Sr2Pd4In3Sn (P-4m2, #115) by ML-r2SCAN meta-GGA → reflectivity for light of wavelength 650 nm 76 %
Co2InBi (Pmmn, #59) by ML-r2SCAN meta-GGA → reflectivity for light of wavelength 650 nm 58 %
Y6SnSb2 (P-62m, #189) by ML-r²SCAN+rVV10 → reflectivity for light of wavelength 650 nm 45 %
ZrGa6Al (Cmmm, #65) by ML-r2SCAN meta-GGA → reflectivity for light of wavelength 650 nm 72 %
Cu5Mn5Pd2 (C2/m, #12) by ML-r2SCAN meta-GGA → reflectivity for light of wavelength 650 nm 57 %
SrLa2YSb4 (P2/m, #10) by ML-r²SCAN+rVV10 → reflectivity for light of wavelength 650 nm 31 %
In8As3NSn3 (R-3m, #166) by ML-r2SCAN meta-GGA → reflectivity for light of wavelength 650 nm 62 %
VBi4 (Ibam, #72) by ML-r²SCAN+rVV10 → reflectivity for light of wavelength 650 nm 60 %
V2Pt9Al (P4/mmm, #123) by ML-r2SCAN meta-GGA → reflectivity for light of wavelength 650 nm 61 %
LaRh2Si2 (I4/mmm, #139) by ML-r2SCAN meta-GGA → reflectivity for light of wavelength 650 nm 50 %
Y6Pt5Au (Cmmm, #65) by ML-r2SCAN meta-GGA → reflectivity for light of wavelength 650 nm 53 %
BaCuGa3 (Cmcm, #63) by ML-r2SCAN meta-GGA → reflectivity for light of wavelength 650 nm 61 %